## MgTa2Ga6Co5Cu3 in P-1
ML-DFT (r2SCAN) results
bulk modulus: 149 GPa

## TbNiSb in F-43m
ML-r2SCAN+D4 results
bulk modulus: 100 GPa

## KBaLaZrO5 in Ima2
ML-DFT (r2SCAN) results
bulk modulus: 87 GPa

## GdBi2 in Cmce
ML-r2SCAN+rVV10 results
bulk modulus: 57 GPa